Machine-learning estimates, not calculations

Compound, Method, Remark, Work of separation W_sep [J/m^2]
I41/amd Sn(110) on Pnma PdSi(011), surrogate r2SCAN+rVV10, -, 1.53
R-3m KDyS₂(10-14) with an I-4 Ni₃P(110) overlayer, surrogate r2SCAN+rVV10, this method failed a lab check: work of separation, 1.04
Fm-3m NdSb(100) with a Pm-3n Cr₃Si(110) overlayer, surrogate r2SCAN+rVV10, -, 2.71
film of Sb(0001) on N-ended Ti₃AlN(001) (antiperovskite type), surrogate r2SCAN+rVV10, "this method has passed no lab check, and failed one on pairs that react", 1.87
R-3m PdCoO₂(01-12) with a Fd-3m Fe₃O₄(100) overlayer, surrogate r2SCAN+rVV10, -, 2.22
I4/mmm Gd2BiO2(101) on P63/mmc Sm(0001), surrogate r2SCAN+rVV10, -, 2
C2/c Ta6S(10-1) on I-42m NiSi3P4(102), surrogate r2SCAN+rVV10, this method failed a lab check: work of separation, 2.74
Ca(001) on LaScO3(001) (orthorhombic perovskite structure), surrogate r2SCAN+rVV10, this method failed a lab check: a work of adhesion's change between two substrates, 1.22
C2/c Ta₂O₅(100) with a Pm-3m ScPt₃(111) overlayer, surrogate r2SCAN+rVV10, this method failed a lab check: work of separation, 1.69
P4/nmm BiOF(001) with a Fd-3m LaNi₂(100) overlayer, surrogate r2SCAN+rVV10, this method failed a lab check: work of separation, 1.2
film of Sr(001) on Si₃N₄(0001) (α-silicon nitride structure), surrogate r2SCAN+rVV10, this method failed its lab check, 1.82
P-3m1 SiTe₂(10-10) with a P-62m Yb₃Si₅(10-11) overlayer, surrogate r2SCAN+rVV10, -, 1.67